# A fitted model's guesses (not calculations)

ML-DFT-r2SCAN run on AlWCo3 (C2/m, No. 12) finished: shear modulus = 110 GPa